Surrogate-model predictions

Sc-terminated ScB2(0001)/CoAl(110) interface | ML-estimated r²SCAN+rVV10 (remark: this method has passed no lab check, and failed one on pairs that react) | work of separation 3.7 J/m²
HgCdTe2(001) (P-4m2) [zincblende (100)] with a Pd(111) (Fm-3m) overlayer | ML-estimated r²SCAN+rVV10 (remark: this method failed a lab check: work of separation) | work of separation 1.5 J/m²
NdOCl(001) (P4/nmm) with a Pt3Si(11-1) (C2/m) overlayer | ML-estimated r²SCAN+rVV10 (remark: this method failed a lab check: work of separation) | work of separation 0.5 J/m²
CdS(0001)B (P63mc) with an InP(111)B (F-43m) overlayer | ML-estimated r²SCAN+rVV10 | work of separation 1.1 J/m²
KMgF3(100) (Pm-3m) with a Zr3Te(110) (I-4) overlayer | ML-estimated r²SCAN+rVV10 (remark: this method failed a lab check: work of separation) | work of separation 0.9 J/m²
CaI2(0001) (P-3m1) with a BeO(10-10) (P63mc) overlayer | ML-estimated r²SCAN+rVV10 | work of separation 0.3 J/m²
Cs2S3(010) (Cmc21) with a ZrTe(10-10) (P-6m2) overlayer | ML-estimated r²SCAN+rVV10 (remark: this method failed a lab check: work of separation) | work of separation 0.3 J/m²
Pnma FeB(001) on P63/mmc Pt2Si3(0001) | ML-estimated r²SCAN+rVV10 | work of separation 2.9 J/m²
W(100) (Im-3m) with a MnBi(10-10) (P63/mmc) overlayer | ML-estimated r²SCAN+rVV10 | work of separation 3 J/m²
Ca2ZnN2(001) (I4/mmm) with a Ni3Ge(111) (Pm-3m) overlayer | ML-estimated r²SCAN+rVV10 (remark: this method failed a lab check: work of separation) | work of separation 1.2 J/m²
I4/mmm ZrH2(112) on Cmcm LaRh(010) | ML-estimated r²SCAN+rVV10 | work of separation 1.9 J/m²
IrSi(010) (Pnma) with a PdHg(101) (P4/mmm) overlayer | ML-estimated r²SCAN+rVV10 | work of separation 2.6 J/m²
Cd(0001) (P63/mmc) with a Hf5Ge3(10-10) (P63/mcm) overlayer | ML-estimated r²SCAN+rVV10 | work of separation 2.5 J/m²
Fm-3m Pt(111) on Pnnm CrB4(001) | ML-estimated r²SCAN+rVV10 | work of separation 4.7 J/m²
CuInSe2(110) (I-42d) with an As2S3(010) (P21/c) overlayer | ML-estimated r²SCAN+rVV10 | work of separation 0.3 J/m²
Pd(111) (Fm-3m) with a HfTe2(0001) (P-3m1) overlayer | ML-estimated r²SCAN+rVV10 | work of separation 1.4 J/m²
YP(100) (Fm-3m) with an Ir2P(110) (Fm-3m) overlayer | ML-estimated r²SCAN+rVV10 | work of separation 2.1 J/m²
Ta(100) (Im-3m) with a Co2FeAl(110) (Fm-3m) overlayer | ML-estimated r²SCAN+rVV10 | work of separation 4.2 J/m²
C2/m Ni3Sn4(100) on Fm-3m Co2MnGa(100) | ML-estimated r²SCAN+rVV10 | work of separation 3.5 J/m²
BeO(11-20) (P63mc) with a BP(100) (F-43m) overlayer | ML-estimated r²SCAN+rVV10 | work of separation 1.4 J/m²
Pnma CaTiO3(100) on F-43m ScPtSb(110) | ML-estimated r²SCAN+rVV10 | work of separation 1.2 J/m²
Fm-3m Yb(111) on Pm-3m SrHg(110) | ML-estimated r²SCAN+rVV10 | work of separation 1.4 J/m²
LuNbO4(010) (C2/c) with a BaGeF6(10-10) (R-3m) overlayer | ML-estimated r²SCAN+rVV10 | work of separation 0.6 J/m²
TiN(110)/Be(0001) interface | ML-estimated r²SCAN+rVV10 (remark: this method has passed no lab check, and failed one on pairs that react) | work of separation 2.9 J/m²
Sr2Nb2O7(010) (Cmc21) with a RhSi(110) (P213) overlayer | ML-estimated r²SCAN+rVV10 (remark: this method failed a lab check: work of separation) | work of separation 0.7 J/m²
C54-structured TiSi2(001)/TiAl(101) interface | ML-estimated r²SCAN+rVV10 (remark: this method has passed no lab check, and failed one on pairs that react) | work of separation 3.8 J/m²
Nb5Te4(100) (I4/m) with a TiRu(111) (Pm-3m) overlayer | ML-estimated r²SCAN+rVV10 | work of separation 2.4 J/m²
Pmn21 Cu3AsS4(110) on P63mc AlN(10-10) | ML-estimated r²SCAN+rVV10 | work of separation 0.9 J/m²
RbDyS2(0001) (R-3m) with a PbS(100) (Fm-3m) overlayer | ML-estimated r²SCAN+rVV10 | work of separation 0.2 J/m²
ScAlN2(100) (Pmc21) [wurtzite (11-20)] with a Li2PdO2(011) (Immm) overlayer | ML-estimated r²SCAN+rVV10 | work of separation 1.3 J/m²
PdGe(011) (Pnma) with a MoO2(10-1) (P21/c) overlayer | ML-estimated r²SCAN+rVV10 | work of separation 1 J/m²
Ir2Si(001) (Pnma) with an Al(100) (Fm-3m) overlayer | ML-estimated r²SCAN+rVV10 | work of separation 4 J/m²